compound, symmetry, functional, remark, result
NaLa3MnTi3O12, #1, ML-r2SCAN+U, -, predicted minimum vertical gap between the valence and conduction bands 1.72 eV
Pm-3m BaSnO3 (110) contacted by P63/mmc Ti2AlC (0001), -, ML-r2SCAN+rVV10 with HSE06 band edges, this method failed a lab check, p-type Schottky barrier 3.28 eV